These calculated values have been blurred a little, so none is exact

approximate DFT-r2SCAN predicts that interstitial Be diffusion in zinc-blende gallium arsenide (F-43m) (q=+2) has a migration barrier (in all three dimensions) of 0.44 eV.
approximate DFT-HSE06 gives Ca on Y's site next to Si on Y's site in cubic Y2O3 (Ia-3) (remark: the host may rearrange around Ca_Y–Si_Y(+2)) a transition level below conduction band (+2/+1) of 4.82 eV.
approximate DFT-HSE06 predicts that interstitial N diffusion in polar orthorhombic hafnium oxide (Pca21) (q=-3) (remark: r2SCAN's barrier changed by -0.35 eV from the smaller supercell to the larger, so it may not be converged in the cell's size) has a migration barrier (along [0 0 1]) of 1.25 eV.
approximate DFT-HSE06 gives Ga on Si's site next to interstitial F in 4H-SiC (P63mc) a binding energy (positive if they attract) (Ga_Si(-1) + F_i(+1) → Ga_Si–F_i(0)) of 0.59 eV.
approximate DFT-HSE06 gives In on Ga's site next to a vacancy of Ga in beta-Ga2O3 (C2/m) (remark: In_Ga–v_Ga(+1) can rearrange into a lower defect; In_Ga–v_Ga can rearrange into a lower defect; the host may rearrange around In_Ga–v_Ga(+1)) a transition level above valence band (+1/0) of 0.34 eV.
approximate DFT-HSE06 predicts that a C dopant on a Si site neighboring a Ti dopant on a Si site in beta-silicon nitride (P63/m) has a binding energy (positive if they attract) (Fermi level at mid-gap) of 0.26 eV.
approximate DFT-HSE06 predicts that Cl migration by the vacancy mechanism in Sc2O3 (Ia-3) (bixbyite, on O's site, paired with a vacancy of O, charge +1) (remark: At the lowest form or the saddle a carrier is only weakly bound, and spreads over much of the supercell) has a migration barrier (in all three dimensions) of 2.25 eV.
approximate DFT-HSE06 gives In on Sn's site next to In on Sn's site in rutile SnO2 (P42/mnm) a binding energy (positive if they attract) (Fermi level at the conduction band's bottom) of -0.13 eV.
approximate DFT-HSE06 gives Y on Al's site next to a vacancy of Al in α-Al2O3 (R-3c) (remark: Y_Al–v_Al can rearrange into a lower defect) a transition level above valence band (0/-1) of 1.49 eV.
approximate DFT-HSE06 predicts that a Ca dopant on a Ga site neighboring the Ga self-interstitial in wurtzite gallium nitride has a binding energy (positive if they attract) (Ca_Ga(-1) + Ga_i(+1) → Ca_Ga–Ga_i(0)) of 1.14 eV.
approximate DFT-HSE06 gives a Cl dopant on a Te site neighboring a P dopant on a Te site in cubic cadmium telluride (remark: the host may rearrange around Cl_Te–P_Te(+2)) a transition level below conduction band (+2/0) of 1.44 eV.
approximate DFT-HSE06 predicts that a Re dopant on a W site neighboring interstitial H in 2H-tungsten diselenide (remark: the donor level of Re_W is probably too deep) has a binding energy (positive if they attract) (Fermi level at mid-gap) of 0.11 eV.